These calculated values have been blurred a little, so none is exact.

[approximate DFT-HSE06] The complex binding energy (positive means attraction) for neutral defects for the O_i-H_i complex in alpha-quartz SiO2 (P3_221) is 3.8 eV.
The approximate DFT-HSE06 data give the complex binding energy (positive means attraction) for neutral defects for the Si_Zr-Ge_Zr complex in baddeleyite (ZrO2) as about 0.5 eV.
Method: approximate DFT-HSE06; property: complex binding energy (positive means attraction) for neutral defects; structure: the O_i-F_i complex in diamond-cubic Ge (Fd-3m); value: about 0.05 eV.
Turning to the N_O-F_O complex in β-Ga2O3 (C2/m), the approximate DFT-HSE06 complex binding energy (positive means attraction) for neutral defects amounts to about 2.45 eV.
With exchange and correlation described by approximate DFT-HSE06, the complex binding energy (positive means attraction) for neutral defects for the Ga_Ge-B_Ge complex in alpha-Ge is -0.55 eV.
Result for La on Hf's site next to Si on Hf's site in HfZrO4 (Pc, an ordered alloy), approximate DFT-HSE06 level, complex binding energy (positive means attraction) for neutral defects: about 1.01 eV.
Within approximate DFT-HSE06, the complex binding energy (positive means attraction) for neutral defects for the H_i-Sb_Ge complex in diamond-cubic Ge comes to 1.27 eV.
The table lists the approximate DFT-HSE06 complex binding energy (positive means attraction) for neutral defects for the P_Si-F_O complex in ZrSiO4 (I4_1/amd) as 2.71 eV.
For the Sn_Si-Sb_Si complex in diamond cubic Si (Fd-3m), the complex binding energy (positive means attraction) for neutral defects at the approximate DFT-HSE06 level of theory is about 0.12 eV.
Density functional theory with approximate DFT-HSE06 puts the complex binding energy (positive means attraction) for neutral defects for the Si_Sc-Si_Sc complex in cubic Sc2O3 at 0.53 eV.
For the Ga_Si-C_Si complex in 4H-SiC, the complex binding energy (positive means attraction) for neutral defects expected from approximate DFT-HSE06 is about -0.1 eV.
System: the V_Hf-F_O complex in monoclinic HfO2 (P2_1/c) (remark: the host may rearrange around F_O–v_Hf(0); the host may rearrange around v_Hf(0)); functional: approximate DFT-HSE06; complex binding energy (positive means attraction) for neutral defects: about 5.22 eV.
The approximate DFT-HSE06 number for the complex binding energy (positive means attraction) for neutral defects of the N_S-C_S complex in 2H-WS2 (P6_3/mmc) is about 0.5 eV.
